Surrogate-model predictions

When Fm-3m Ca(111) on P42/mnm SnO2(110) is calculated with ML-predicted r²SCAN+rVV10 (remark: this method failed a lab check: work of separation), the work of separation is 3.06 J/m².
We ran ML-predicted r²SCAN+rVV10 on P6/mmm YSi2(10-10) on Pbca ZnSb(001) (remark: this method failed a lab check: work of separation) and found that its work of separation is 0.86 J/m².